Values estimated by a neural network for possibly hypothetical materials (not calculations).

C11H8Br2 [P-1, triclinic]
functional: ML-r2SCAN+rVV10
mean electron mass: 3.7 electron masses

Ag3PtBr7 [Cm, monoclinic]
functional: ML-DFT (r2SCAN)
estimated band gap: 0.84 eV

non-crystalline Si29S71 (at.%)
functional: ML-r2SCAN+rVV10
remark: a learned potential made the glass
formation energy: -0.57 eV/atom

amorphous Si48Sr26Ti26 oxide
functional: ML-DFT (r2SCAN)
remark: a learned potential made the glass
formation energy: -3.11 eV/atom

non-crystalline Ge21Si27Te12S40 (at.%)
functional: ML-hybrid DFT (HSE06)
remark: a learned potential made the glass
estimated gap without tail states: 2.20 eV

Pd(001) on BP(110) (zinc blende structure)
functional: ML-r2SCAN+rVV10 with HSE06 band edges
electron barrier: 1.49 eV

Zn2PoO4 [P4_322, tetragonal]
functional: ML-DFT (r2SCAN)
electronic permittivity by r2SCAN: 5.11

Ge3SiO8 [P3221], Al on Si's site
functional: ML-r2SCAN with HSE06 band edges
remark: further charges may be stable
transition level above valence band (0/-1): 2.22 eV

SrNb2O3(PO4)2 [P3, trigonal], (11-21) surface, from the bulk band edges
functional: ML-hybrid DFT (HSE06)
ionization potential: 9.33 eV

RuIr2 [P-3m1]
functional: ML-DFT (r2SCAN)
plasma frequency: 9.47 eV

NaSbO3/PbZr0.75Sn0.25O3 on KTaO3(001)
functional: an ML model of a dielectric-dependent hybrid + spin-orbit coupling
remark: this method failed a lab check
hole barrier from the first layer into the second: -1.31 eV

HfSiO4–IrSi3 interface
functional: ML-DFT (r2SCAN)
remark: a learned potential made the glass; this method failed a lab check
effective work function: 4.31 eV

neodymium oxyhydride (NdHO) [F-43m, cubic], Cl at the O position (Cl_O)
functional: ML-r2SCAN with HSE06 band edges
remark: further charges may be stable; 4f levels left out
transition level above valence band (0/-1): 4.48 eV

HfTi4PdPbC3 [C2/m, monoclinic]
functional: ML-DFT-PBEsol
bulk modulus: 158 GPa

pyrite-type PdAs2 (100) on hexagonal CaB2O4 (0001)
functional: ML-r2SCAN+rVV10
remark: this method failed a lab check
work of separation: 0.37 J/m²

amorphous B53Mg27Al20 oxide
functional: ML-DFT (r2SCAN)
remark: a learned potential made the glass
static dielectric constant: 6.12

TiWCo6 [P-6m2, hexagonal]
functional: ML-r2SCAN, quasi-harmonic to first order
mean linear thermal expansion at 300 K by r2SCAN: 9.7 10⁻⁶/K

Au (111) on top of rock salt-structured LiF (110)
functional: ML-r2SCAN+rVV10 with HSE06 band edges
electron barrier: 6.57 eV

amorphous SiO2–HfO2 dielectric stack incorporating a layer of Eu–Lu–O with cation fractions of 50% Eu and 50% Lu
functional: ML-DFT (r2SCAN)
remark: a learned potential made the glass; this method failed a lab check; the HfO2 is largely crystalline
threshold shift: -0.353 V

Bi3SbSe6 [R-3m, rhombohedral], (01-18) surface
functional: ML-r2SCAN+rVV10
surface energy: 0.40 J/m²

YErRh2F12 [R-3, rhombohedral]
functional: ML-hybrid DFT (HSE06)
electronic permittivity: 2.39

Pt2Ag [Pnma], (111) surface
functional: ML-r2SCAN+rVV10
work function: 5.21 eV

cubic TiN (100)/rhombohedral Fe2O3 (0001)
functional: ML-r2SCAN+rVV10 with HSE06 band edges
remark: this method failed a lab check
electron barrier: 0.92 eV

ordered Hf0.4Zr0.6MgO3 [P2_1/c, monoclinic]
functional: ML-GW (G₀W₀@r2SCAN)
estimated band gap: 6.53 eV